Estimates for ideal, clean interfaces

{"formula": "Fm-3m Rb2O(100) on Pnma Sr2Sn(100)", "xc": "surrogate r²SCAN+rVV10", "work of separation [J/m²]": 1.02}
{"formula": "cubic Pt(100) on a cubic Co₂MnAl(100) substrate", "xc": "surrogate r²SCAN+rVV10", "work of separation [J/m²]": 6.01}
{"formula": "hexagonal Ru(0001) on a cubic YPt₃(111) substrate", "xc": "surrogate r²SCAN+rVV10", "work of separation [J/m²]": 4.05}
{"formula": "cubic TbTe(100) on an orthorhombic TaB(010) substrate", "xc": "surrogate r²SCAN+rVV10", "work of separation [J/m²]": 2.34}
{"formula": "R-3m CuCrO2(1-102) on P4mm PbTiO3(210)", "xc": "surrogate r²SCAN+rVV10", "work of separation [J/m²]": 1.36}
{"formula": "cubic Mo(110) on a cubic YZn(111) substrate", "xc": "surrogate r²SCAN+rVV10", "work of separation [J/m²]": 3.29}
{"formula": "hexagonal Sm(0001) on a cubic Nb(111) substrate", "xc": "surrogate r²SCAN+rVV10", "work of separation [J/m²]": 3.04}
{"formula": "hexagonal CoSn(0001) on a tetragonal TaNi₂(001) substrate", "xc": "surrogate r²SCAN+rVV10", "work of separation [J/m²]": 4.08}
{"formula": "cubic YZn(110) on a tetragonal BaTiO₃(110) substrate", "xc": "surrogate r²SCAN+rVV10", "remark": "this method failed a lab check: work of separation", "work of separation [J/m²]": 1.85}
{"formula": "hexagonal Ni₃N(0001) on an orthorhombic Ga(001) substrate", "xc": "surrogate r²SCAN+rVV10", "work of separation [J/m²]": 3.55}
{"formula": "rhombohedral KErTe₂(0001) on a trigonal MgBr₂(0001) substrate", "xc": "surrogate r²SCAN+rVV10", "work of separation [J/m²]": 0.18}
{"formula": "cubic CsPbCl₃(100) on a cubic GaP(110) substrate", "xc": "surrogate r²SCAN+rVV10", "work of separation [J/m²]": 0.49}
{"formula": "orthorhombic Na₂PtO₂(011) on a rhombohedral KDyS₂(0001) substrate", "xc": "surrogate r²SCAN+rVV10", "work of separation [J/m²]": 0.73}
{"formula": "Pnma Ni3B(010) on Fm-3m Ni(100)", "xc": "surrogate r²SCAN+rVV10", "work of separation [J/m²]": 4.42}
{"formula": "hexagonal WC(112̄0) on a rhombohedral B₁₃C₂(011̄2) substrate", "xc": "surrogate r²SCAN+rVV10", "work of separation [J/m²]": 5.32}
{"formula": "Tl(0001)/YB₆(111)", "xc": "surrogate r²SCAN+rVV10", "remark": "this method has passed no lab check, and failed one on pairs that react", "work of separation [J/m²]": 0.74}
{"formula": "Nb(110)/CdF₂(110)", "xc": "surrogate r²SCAN+rVV10", "remark": "this method failed a lab check: a work of adhesion's change between two substrates", "work of separation [J/m²]": 2.52}
{"formula": "hexagonal Ti(0001) on a cubic YH₂(110) substrate", "xc": "surrogate r²SCAN+rVV10", "work of separation [J/m²]": 2.35}
{"formula": "cubic TmAu(111) on a cubic NdSe(100) substrate", "xc": "surrogate r²SCAN+rVV10", "work of separation [J/m²]": 1.52}
{"formula": "orthorhombic MoGe₂(100) on a hexagonal AlB₂(101̄1) substrate", "xc": "surrogate r²SCAN+rVV10", "work of separation [J/m²]": 2.02}
{"formula": "cubic K₂PtCl₆(100) on a rhombohedral BaSiF₆(101̄0) substrate", "xc": "surrogate r²SCAN+rVV10", "work of separation [J/m²]": 0.47}
{"formula": "W(100) (Pm3̄n) on an orthorhombic YGe₃(010) substrate", "xc": "surrogate r²SCAN+rVV10", "work of separation [J/m²]": 4.13}
{"formula": "cubic CoSi₂(110) on an orthorhombic V₂B₃(010) substrate", "xc": "surrogate r²SCAN+rVV10", "work of separation [J/m²]": 4.42}
{"formula": "cubic SrF₂(110) on a tetragonal CuAlTe₂(110) substrate", "xc": "surrogate r²SCAN+rVV10", "work of separation [J/m²]": 0.79}
{"formula": "hexagonal Ti₂GaN(0001) on a hexagonal YCu₅(101̄0) substrate", "xc": "surrogate r²SCAN+rVV10", "work of separation [J/m²]": 3.66}
{"formula": "Pt(111) on LaOBr(001) (matlockite structure)", "xc": "surrogate r²SCAN+rVV10", "remark": "this method failed a lab check: a work of adhesion's change between two substrates", "work of separation [J/m²]": 0.55}
{"formula": "cubic SrHg(100) on a cubic YRh₂(100) substrate", "xc": "surrogate r²SCAN+rVV10", "work of separation [J/m²]": 2.3}
{"formula": "tetragonal TiGa₃(112) on a monoclinic LaTaO₄(001) substrate", "xc": "surrogate r²SCAN+rVV10", "remark": "this method failed a lab check: work of separation", "work of separation [J/m²]": 0.97}
{"formula": "tetragonal TaMoN(001) on a tetragonal V₃S(110) substrate", "xc": "surrogate r²SCAN+rVV10", "work of separation [J/m²]": 3.43}
{"formula": "cubic NdCd(110) on a rhombohedral BaGeF₆(112̄0) substrate", "xc": "surrogate r²SCAN+rVV10", "remark": "this method failed a lab check: work of separation", "work of separation [J/m²]": 0.84}
{"formula": "Cmcm SrSn(001) on I4/mmm Pt2Si(100)", "xc": "surrogate r²SCAN+rVV10", "work of separation [J/m²]": 2.06}
{"formula": "P63/m Ti3Se4(11-20) on I4/mmm Pt2Si(100)", "xc": "surrogate r²SCAN+rVV10", "work of separation [J/m²]": 0.98}